Approximate values: calculated results with some random noise added.

Evaluating the hole barrier from Zn0.0625Mg0.9375Se into MgS0.5Se0.5 for the ZnxMg1−xSe (x = 0.0625)/MgS1−xSex (x = 0.5) heterojunction, (001) orientation, at the in-plane lattice constant of InP with approximate HSE06 with spin–orbit coupling gives about 0.3 eV.
Checked the approximate HSE06 with spin–orbit coupling hole barrier from ZnS into ZnS0.6875Se0.3125 for the ZnS/ZnS1−xSex (x = 0.3125) heterojunction, (001) orientation, at the in-plane lattice constant of ZnS0.6875Se0.3125 and got -0.13 eV.
Using approximate HSE06 with spin–orbit coupling, we find that the hole barrier from GaAs into GaAs0.6875P0.3125 for the GaAs/GaAs1−xPx (x = 0.3125) heterojunction, (001) orientation, at the in-plane lattice constant of GaAs is -0.2 eV.
With the approximate HSE06 with spin–orbit coupling functional, the hole barrier from In0.625Al0.375Sb into In0.9375Al0.0625Sb for the InxAl1−xSb (x = 0.625)/InxAl1−xSb (x = 0.9375) heterojunction, (001) orientation, at the in-plane lattice constant of In0.625Al0.375Sb works out to -0.26 eV.
For the AlxGa1−xSb (x = 0.1875)/AlAs1−xSbx (x = 0.9375) heterojunction, (001) orientation, at the in-plane lattice constant of GaSb, approximate HSE06 with spin–orbit coupling gives the hole barrier from Al0.1875Ga0.8125Sb into AlAs0.0625Sb0.9375 as 0.40 eV.
For the InxAl1−xP (x = 0.5)/Si1−xGex (x = 0.90625) heterojunction, (110) orientation, at the in-plane lattice constant of GaAs, we find the approximate HSE06 with spin–orbit coupling hole barrier from In0.5Al0.5P into Si0.09375Ge0.90625 to be -1.22 eV.
Within the approximate HSE06 with spin–orbit coupling approximation, the hole barrier from Al0.5625Ga0.4375As into In0.625Ga0.375P for the AlxGa1−xAs (x = 0.5625)/InxGa1−xP (x = 0.625) heterojunction, (001) orientation, at the in-plane lattice constant of GaAs takes the value 0.08 eV.
Evaluating the hole barrier from GaP0.75Sb0.25 into In0.125Al0.8125Ga0.0625As0.625P0.25Sb0.125 for the GaP1−xSbx (x = 0.25)/In0.125Al0.8125Ga0.0625As0.625P0.25Sb0.125 heterojunction, (001) orientation, at the in-plane lattice constant of GaAs with approximate HSE06 with spin–orbit coupling gives 0.4 eV.
With exchange and correlation described by approximate dielectric-dependent hybrid with spin–orbit coupling, the hole barrier from LaInO3 into LaYO3 for LaInO3/LaYO3 on LaYO3(001) is about 0.2 eV.
In approximate HSE06 with spin–orbit coupling, the hole barrier from Zn0.9375Cd0.0625Te into ZnS0.125Te0.875 associated with the ZnxCd1−xTe (x = 0.9375)/ZnS1−xTex (x = 0.875) heterojunction, (110) orientation, at the in-plane lattice constant of GaSb is 0.1 eV.
For a system consisting of the InAs/GaAs1−xSbx (x = 0.5625) heterojunction, (110) orientation, at the in-plane lattice constant of InP, the approximate HSE06 with spin–orbit coupling hole barrier from InAs into GaAs0.4375Sb0.5625 is -0.3 eV.
For reference, the approximate HSE06 with spin–orbit coupling hole barrier from InAs0.4375P0.5625 into AlAs0.625Sb0.375 for InAs0.4375P0.5625/AlAs0.625Sb0.375 on InP(001) is about -0.2 eV.
Approximate HSE06 with spin–orbit coupling predicts the hole barrier from In0.6875Ga0.3125As0.0625P0.9375 into InP for the In0.6875Ga0.3125As0.0625P0.9375/InP heterojunction, (110) orientation, at the in-plane lattice constant of InP to be 0.2 eV.
With approximate dielectric-dependent hybrid with spin–orbit coupling, the hole barrier from CaHf0.75Sn0.25O3 into LaScO3 for the CaHfxSn1−xO3 (x = 0.75)/LaScO3 heterojunction, (001) orientation, at the in-plane lattice constant of CaHf0.75Sn0.25O3 is about -0.55 eV.
